Within ML-r²SCAN, orthorhombic PtZr2Si2 (Immm, No. 71) is found to have an interband ε2 (1.5 eV) of 22.1.